In place of calculations or measurements, all entries below give a machine-learned model's estimate of what the named method would yield. Some random noise has been added.

When a single Ga atom replacing Si at the junction of ScNi2Ga (relaxed from COD 1523490) and Si(111) (remark: an idealized interface) is treated with estimated DFT (r2SCAN), the best-site segregation energy (interface minus semiconductor interior) is -1.1 eV.
The binding energy (positive if they attract) (between neutral defects) obtained with estimated hybrid DFT (HSE06) for P_As-F_As in cubic GaAs is about 0.3 eV.
Applied to Mo(110) bonded to C-terminated W2C(110) with a sheet density of 3.8e14 O atoms per cm² in between (remark: this method has passed no lab check, and failed one on pairs that react), estimated r²SCAN+rVV10 gives the relaxed work of separation as about 3.02 J m⁻².
Density functional theory with estimated hybrid DFT (HSE06) puts the pairing energy (positive = bound) for neutral defects for a pair made of a Te substitutional on S and a Zr substitutional on Zn in zinc-blende SZn at 0.4 eV.
